Rough figures, taken from calculations and perturbed at random

formula, space group, system, method, remark, result
ferroelectric orthorhombic hafnium(IV) oxide, -, complex of hafnium-site titanium and oxygen-site carbon (TiHf–CO), approximate HSE06, -, pairing energy (energy cost of separating the pair) for C_O[−2] + Ti_Hf[0] → (C_O–Ti_Hf)[−2] 0.2 eV
A-type lanthanum sesquioxide, -, complex of lanthanum-site strontium and oxygen-site fluorine (SrLa–FO), approximate HSE06, -, charge-state transition level (+1/0) referenced to the VBM 0.14 eV
h-boron nitride, "P63/mmc, no. 194", complex of boron-site magnesium and a boron antisite on the nitrogen site (MgB–BN), approximate HSE06, -, pairing energy (energy cost of separating the pair) for Fermi level in the middle of the gap 2.38 eV
diamond-cubic germanium, -, gallium–vacancy pair (VGe–GaGe), approximate HSE06, -, pairing energy (energy cost of separating the pair) for neutral defects 0.61 eV
monoclinic ordered Hf0.5Zr0.5O2, "Pc, no. 7", "complex of interstitial hydrogen and an oxygen vacancy (H_i–V_O), an ordered alloy", approximate HSE06, the atom fills the vacancy, pairing energy (energy cost of separating the pair) for V_O[0] + H_i[+1] → (V_O–H_i)[+1] 2.25 eV
wurtzite zinc monoxide, "P63mc, no. 186", complex of a zinc vacancy and zinc-site silver (VZn–AgZn), approximate HSE06, -, charge-state transition level (−1/−2) referenced to the VBM 0.93 eV
tetragonal titanium(IV) oxide (TiO2), "I41/amd, no. 141", "diffusion of interstitial germanium, anatase, +4 charge state", approximate r²SCAN, -, migration barrier in all three dimensions 2.03 eV
diamond (carbon), -, complex of interstitial hydrogen and a substitutional beryllium dopant (H_i–Be_C), approximate HSE06, -, pairing energy (energy cost of separating the pair) for neutral defects 4.34 eV